# Estimates from a network trained on simulations for real and hypothetical materials (not calculations)

[ML-r²SCAN] MnZnAl3 in Cmce: absorption cross section per unit volume of a small sphere in water from 700 to 1350 nm = 3.28 μm²/μm³
[ML-HSE06] CrCO3 in Pnma: predicted minimum direct band gap = 3.41 eV